Rough figures, taken from calculations and perturbed at random

[approximate DFT (r2SCAN)] hexagonal BN (space group P6_3/mmc), interstitial O (O_i) diffusion, neutral charge state: ΔE_m for migration in the (0 0 1) plane = 0.83 eV